# Surrogate-model predictions for materials that may not exist (not simulated directly)

Compound & Space group & System & Theory & Result \\
\hline
La$_{4}$Co$_{12}$Si & #229 & - & ML-r2SCAN & elastic constant (C11) 143 GPa \\
CsKPdS2 & Imm2 & - & ML-HSE06 & predicted least direct gap 2.84 eV \\
cubic OsSi(110)/hexagonal MoS$_{2}$(0001) & - & - & ML-r2SCAN+rVV10 with HSE06 band edges & conduction offset (film less substrate) 0.05 eV \\
CrNiGe2 & P4/nmm & - & ML-r2SCAN & states at Fermi level 0.404 per eV per atom \\
Li$_{2}$Nb$_{2}$OS$_{3}$ & #156 & - & ML-r2SCAN & vibrational free energy (298 K) 31 meV/atom \\
AlIn3Co4Ge6 & C2/m & - & ML-r2SCAN & hydrostatic bulk modulus 103 GPa \\
cesium tetraiodozincate & #11 & - & ML-HSE06 & birefringence 0.023 \\
Au(001) on top of Na$_{2}$O(110) & - & - & ML-r2SCAN+rVV10 & spacing 2.40 Å \\
CdSb$_{2}$Se$_{4}$ & #12 & - & ML-r2SCAN+rVV10 & highest phonon frequency 218 cm-1 \\
Y$_{2}$Au$_{5}$Mg & #63 & - & ML-r2SCAN & reflectance (633 nm) 65.8 % \\
HfZr$_{6}$Nb & #38 & - & ML-r2SCAN & reflectance (450 nm) 58.3 % \\
MgCaRh$_{2}$Si$_{4}$ & #6 & - & ML-r2SCAN & resistivity times mean free path along best axis 14.6 ×10⁻¹⁶ Ω m² \\
LiInTi2O6 & Pmc21 & (010) surface, from the bulk band edges & ML-HSE06 & electron affinity 3.63 eV \\
CrMoO$_{5}$ & #176 & - & ML-r2SCAN+U & magnetisation 0.002 T \\
NiAu$_{2}$SiO$_{4}$ & #10 & - & ML-r2SCAN+U & vibrational free energy (1000 K) -224 meV/atom \\
LaNbNiAs$_{2}$ & #119 & - & ML-r2SCAN & resistivity times mean free path 26.6 ×10⁻¹⁶ Ω m² \\